{"formula": "orthorhombic RaBiO₂Cl", "sg": "Cmcm", "xc": "ML-r2SCAN with spin–orbit coupling", "r2SCAN-calculated gap including spin-orbit effects [eV]": 3.29}
{"formula": "C7H12AlInF6N2", "sg": "P21", "xc": "ML-r2SCAN with spin–orbit coupling", "r2SCAN-calculated gap including spin-orbit effects [eV]": 4.51}
{"formula": "orthorhombic MgBeO₂", "sg": "Pmn2₁", "xc": "ML-r2SCAN with spin–orbit coupling", "r2SCAN-calculated gap including spin-orbit effects [eV]": 5.31}
{"formula": "monoclinic Cs₂Mg₃Cl₈", "sg": "C2/m", "xc": "ML-r2SCAN with spin–orbit coupling", "r2SCAN-calculated gap including spin-orbit effects [eV]": 5.69}
{"formula": "triclinic CaYIn₅B₆As₂O₂₄", "sg": "P1", "xc": "ML-r2SCAN with spin–orbit coupling", "r2SCAN-calculated gap including spin-orbit effects [eV]": 3.50}
{"formula": "orthorhombic KMgInF₆", "sg": "Imma", "xc": "ML-r2SCAN with spin–orbit coupling", "r2SCAN-calculated gap including spin-orbit effects [eV]": 5.63}
{"formula": "monoclinic Ag₂FeGeSeS₃", "sg": "Cm", "xc": "ML-r2SCAN with spin–orbit coupling", "r2SCAN-calculated gap including spin-orbit effects [eV]": 0.68}
{"formula": "TlH2OBr", "sg": "Pmma", "xc": "ML-r2SCAN with spin–orbit coupling", "r2SCAN-calculated gap including spin-orbit effects [eV]": 3.27}
{"formula": "monoclinic Ca₃MgSi₃GeO₁₂", "sg": "C2", "xc": "ML-r2SCAN with spin–orbit coupling", "r2SCAN-calculated gap including spin-orbit effects [eV]": 5.30}
{"formula": "orthorhombic ZrGeSe₃S", "sg": "Cmc2₁", "xc": "ML-r2SCAN with spin–orbit coupling", "r2SCAN-calculated gap including spin-orbit effects [eV]": 0.82}
{"formula": "triclinic SrAu₂AlSeS₃", "sg": "P1", "xc": "ML-r2SCAN with spin–orbit coupling", "r2SCAN-calculated gap including spin-orbit effects [eV]": 0.48}
{"formula": "Ta2Pt2GaBi", "sg": "I-42d", "xc": "ML-r2SCAN with spin–orbit coupling", "r2SCAN-calculated gap including spin-orbit effects [eV]": 0.78}
{"formula": "triclinic C₁₆Ag₂₀N₄O₄", "sg": "P1̄", "xc": "ML-r2SCAN with spin–orbit coupling", "r2SCAN-calculated gap including spin-orbit effects [eV]": 0.57}
{"formula": "monoclinic lanthanum orthovanadate", "sg": "Cc", "xc": "ML-r2SCAN with spin–orbit coupling", "r2SCAN-calculated gap including spin-orbit effects [eV]": 3.66}
{"formula": "NaCdTiO3(OH)", "sg": "P212121", "xc": "ML-r2SCAN with spin–orbit coupling", "r2SCAN-calculated gap including spin-orbit effects [eV]": 3.47}
{"formula": "Si18H14Te", "sg": "C2/c", "xc": "ML-r2SCAN with spin–orbit coupling", "r2SCAN-calculated gap including spin-orbit effects [eV]": 1.87}
{"formula": "monoclinic Rb₃IrF₆", "sg": "P2₁/c", "xc": "ML-r2SCAN with spin–orbit coupling", "r2SCAN-calculated gap including spin-orbit effects [eV]": 2.85}
{"formula": "X1-holmium oxyorthosilicate", "xc": "ML-r2SCAN with spin–orbit coupling", "remark": "4f levels left out", "r2SCAN-calculated gap including spin-orbit effects [eV]": 5.44}
{"formula": "monoclinic Ge(SO₃)₂", "sg": "P2₁/c", "xc": "ML-r2SCAN with spin–orbit coupling", "r2SCAN-calculated gap including spin-orbit effects [eV]": 3.68}
{"formula": "monoclinic Cu₂B₂TeSe₃", "sg": "C2", "xc": "ML-r2SCAN with spin–orbit coupling", "r2SCAN-calculated gap including spin-orbit effects [eV]": 1.30}
{"formula": "triclinic Si₁₁H₈Cl₄N₃ORe", "sg": "P1̄", "xc": "ML-r2SCAN with spin–orbit coupling", "r2SCAN-calculated gap including spin-orbit effects [eV]": 1.99}
{"formula": "rhombohedral MgZnSi₂O₆", "sg": "R3", "xc": "ML-r2SCAN with spin–orbit coupling", "r2SCAN-calculated gap including spin-orbit effects [eV]": 5.19}
{"formula": "Sr2CaWO6", "sg": "I4/m", "xc": "ML-r2SCAN with spin–orbit coupling", "r2SCAN-calculated gap including spin-orbit effects [eV]": 3.48}
{"formula": "trigonal Ga₂Rh₂SeSO₁₂", "sg": "P312", "xc": "ML-r2SCAN with spin–orbit coupling", "r2SCAN-calculated gap including spin-orbit effects [eV]": 1.05}